Q: What does ML-r2SCAN+D3 give for amorphous As48Ga8S44 (remark: a learned potential made the glass)?
A: The energy of formation per atom is -0.12 eV atom⁻¹.